Q: What does ML-r2SCAN+rVV10 with HSE06 band edges give for Va_{Cs} in Cs₂PbNp₂Se₆ (C2/m, #12) (in the growth regime where the defect forms most readily) (remark: further charges may be stable)?
A: The midgap formation energy is 0.32 eV.

Q: What does an ML model of the study of a defect (r2SCAN, against HSE06's band edges) give for Sc_{Cu} in Cu₂ZnSiTeS₃ (Cm, #8) (remark: further charges may be stable)?
A: The defect formation energy at mid-gap under the most favorable growth conditions is 3.08 eV.

Task: estimate the ML model of the study of a defect (r2SCAN, against HSE06's band edges) result for Br on S's site in AgHg2BS4 (Pmn21) (remark: further charges may be stable).
Answer: defect formation energy at mid-gap under the most favorable growth conditions 0.36 eV

Q: What does ML-r2SCAN with HSE06 band edges give for Va_{O} in Rb₂PtO₂ (Immm, #71) (in the growth regime where the defect forms most readily) (remark: further charges may be stable)?
A: The midgap formation energy is 1.58 eV.

Q: What does an ML model of the study of a defect (r2SCAN, against HSE06's band edges) give for Hᵢ in HfZr₃O₈ (P1, #1) (remark: further charges may be stable)?
A: The defect formation energy at mid-gap under the most favorable growth conditions is 0.96 eV.

Q: What does an ML model of the study of a defect (r2SCAN+rVV10, against HSE06's band edges) give for Biᵢ in K₂Ag₂TiTe₄ (P4₂/mcm, #132) (remark: further charges may be stable)?
A: The defect formation energy at mid-gap under the most favorable growth conditions is 2.17 eV.

Task: estimate the ML-r2SCAN with HSE06 band edges result for Hᵢ in BeInAlTe₄ (I4̄, #82) (in the growth regime where the defect forms most readily) (remark: further charges may be stable).
Answer: midgap formation energy 1.81 eV

Q: What does ML-r2SCAN+rVV10 with HSE06 band edges give for N_{S} in SbPS₄ (P1̄, #2) (in the growth regime where the defect forms most readily) (remark: further charges may be stable)?
A: The midgap formation energy is 1.56 eV.